At the ML-r²SCAN level, K1 Nd1 O8 S2 (space group P-1) shows a distance to the next valence band of 0.01 eV.

At the ML-r2SCAN+rVV10 level, YMgInSe3 (space group Cmcm) shows an elastic constant (C12) of 16 GPa.

At the ML-r2SCAN+rVV10 level, HfMo2O8 (hafnium molybdate) (space group C2/m) shows a gap slope with pressure of -22 meV/GPa.

At the ML-r²SCAN level, Cr2 Hg1 S12 Sm4 Zn2 (space group R3c) shows a mean longitudinal polar phonon of 29 meV.

At the ML-r2SCAN+rVV10 level, Ir3 P2 Te1 Y6 (space group C2/m) shows an interband ε2 (2 eV) of 11.

According to ML-r²SCAN, Ga1 In1 S2 Se3 (space group P2) has a largest longitudinal d of 9 pC/N.

At the ML-r²SCAN level, the Ti-Nb-Cr compound TiNb3Cr8 (space group P3m1) shows a resistivity times mean free path along best axis of 15 ×10⁻¹⁶ Ω m².

According to ML-r2SCAN+U, nickel palladium tin oxide (Ni15PdSn8O32) (space group C2/m) has a magnetisation of 0.01 T.

According to ML-r²SCAN, the Ca-Al compound Ca3Al (space group Pnma) has a transverse sound speed of 2.9 km/s.

At the ML-r²SCAN level, calcium beryllium aluminum silicide (Ca8Be8Al2Si9) (space group P3m1) shows a daylight through a 10 nm film of 31 %.

According to ML-HSE06, O13 Pb4 Te1 Ti3 (space group R3m) has an estimated band gap with spin-orbit coupling of 2.7 eV.

According to ML-r²SCAN, Sr2Rh4B (space group I4/mmm) has a mean interband ε2 from 800 to 2500 nm of 31.

According to ML-r2SCAN+rVV10, strontium magnesium antimonide (SrMgSb2) (space group I4/mmm) has a reflectance (dip in reflectance) of 16 %.

At the ML-r²SCAN level, potassium zinc vanadium oxide (KZnVO4) (space group Pna21) shows an electron density of states mass of 12 m_e.

According to ML-r2SCAN+rVV10 with HSE06 band edges, Gd3BiO3(100) [C2/m] with a Pb3O4(110) [Pbam] overlayer (remark: 4f levels left out) has a conduction offset (film less substrate) of -1.3 eV.

At the ML-r2SCAN+rVV10 shifted to the HSE06 gap level, PrBr3 (praseodymium tribromide) (space group Pbcn) shows a birefringence at 589 nm of 0.06.